Estimates, from a fitted model

Yes — the room-temperature ML-estimated lattice thermal conductivity of Ge0.1As2RuC0.9 is 5.5 W/(m K).